ML-r2SCAN+rVV10 with HSE06 band edges predicts that the Pt3Sn(111)/1L TiS3 contact (remark: this method failed a lab check) has an Ec − EF at the interface of 0.21 eV.
ML-r2SCAN meta-GGA gives amorphous Se43Ti38Sr19 oxide (remark: a learned potential made the glass) a formation energy of -2.34 eV per atom.
ML-r2SCAN meta-GGA gives CaO8V3 (space group P21/m) an effective mass of electrons of 5.4 m_0.
ML-HSE06 hybrid DFT predicts that CaO6Sn2Sr (space group R-3) has an estimated Eg of 4.64 eV.
ML-r2SCAN+rVV10 with HSE06 band edges gives a film of cubic BeS(100) on 1:2 ordered perovskite Ba3MgNb2O9(11-20) a valence band lineup (film measured from the substrate) of 2.04 eV.
ML-r2SCAN+rVV10 gives INSr2(10-14) (space group R-3m) an ionization potential of 3.52 eV.
ML-r2SCAN+rVV10 predicts that Ge5As4P25 (space group P1) has an estimated Eg of 0.00 eV.
ML-r2SCAN+rVV10 gives As2Au2Cs(110) (space group I4/mmm) a work function Φ of 3.59 eV.
ML-r2SCAN meta-GGA predicts that V2AgSn2IrO10 (space group I4/m) (at 300 K) has an isotopically pure κph of 2.77 W/(m·K).
ML-r2SCAN+rVV10 with HSE06 band edges gives cubic Sc3InN(100) on a SiO2(001) [I-42d] substrate (remark: this method failed a lab check) an Ec − EF at the interface of 2.32 eV.
ML-r2SCAN meta-GGA predicts that C5Sc6Ti4 (space group P-4m2) has a K0 of 117 GPa.
ML-r2SCAN+rVV10 predicts that AlHf (space group Cmcm) has an estimated Eg of 0.00 eV.
ML-r2SCAN+rVV10 predicts that monolayer Bi2Te3 on V(100) has an energy per unit area to separate the interface into unrelaxed slabs of 4.62 J/m2.
ML-r2SCAN meta-GGA predicts that YCu3Sc2S6 (space group R3) has an effective mass of electrons of 1.08 m_0.
an ML model of a dielectric-dependent hybrid + spin-orbit coupling gives the junction between KxNa1−xNbO3 (x = 0.5) and NaSbO3 grown on SrTiO3(001) (remark: this method failed a lab check) a conduction band lineup (second layer measured from the first layer) of -0.51 eV.
ML-HSE06 hybrid DFT predicts that C6H14Cl2N2O2Pt (space group Pc) has an estimated Eg of 4.29 eV.
ML-r2SCAN+rVV10 gives the Ta-terminated Ta2B(001)–Fe(110) interface (remark: this method failed a lab check) a separation work of 4.98 J/m2.
ML-r2SCAN meta-GGA predicts that Ta3Sb deposited on SiO2 (remark: a learned potential made the glass) has a work per unit area to separate the interface without relaxation of 0.45 J/m2.
ML-r2SCAN+rVV10 gives K2Te6UY2 (space group C2/m) a K0 of 23.9 GPa.
ML-HSE06 hybrid DFT gives SrWN2 (space group P-6m2) an estimated Eg of 0.06 eV.
ML-HSE06 hybrid DFT gives Ba2LiNa2NbP4 (space group P-3m1) a total (electronic + ionic) dielectric constant of 14.2.
ML-r2SCAN with HSE06's shift predicts that a-LaYON (28.3 at.% La, 12.7 at.% Y, 54.3 at.% O and 4.7 at.% N) (remark: a learned potential made the glass; this method failed a lab check) has an estimated Tauc gap of 3.45 eV.
ML-r2SCAN meta-GGA gives Co3GeNb2 (space group R-3m) a formation energy of -0.21 eV per atom.
ML-r2SCAN meta-GGA gives Ca3O17Te4Th3 (space group P-1) a high-frequency dielectric constant of 4.13.